| compound | symmetry | theory | remark | result |
|---|---|---|---|---|
| amorphous As15Ga11Ge7Se59S8 | - | ML-r²SCAN+D3 | a learned potential made the glass | formation energy -0.20 eV per atom |
| WO₃(1̄01)–Ta(110) interface | - | ML-r²SCAN+rVV10 with HSE06 band edges | - | Schottky barrier Φn -0.14 eV |
| orthorhombic Au2 F12 Fe1 In1 | Cmcm, No. 63 | ML-r²SCAN+U+rVV10 and HSE06 | - | high-frequency dielectric constant ε∞ 2.62 |
| CaCrTi(SiO4)3 | R3c | ML-r²SCAN+U | - | average electron effective mass 14.3 m_e |
| orthorhombic Bi1 Ga3 O9 Sr2 | Fdd2, No. 43 | ML-r²SCAN | - | G 43.2 GPa |
| C9H5ClN2Te2 | P-1 | ML-r²SCAN+rVV10 | - | average electron effective mass 2.68 m_e |
| a-Al₁₉.₇Si₁₉.₇O₄₃.₆N₁₇ | - | ML-r²SCAN | a learned potential made the glass | static dielectric constant 7.38 |
| tetragonal Au3 C5 Th2 Ti6 V3 | P4/mmm, No. 123 | ML-r²SCAN | - | estimated band gap 0.00 eV |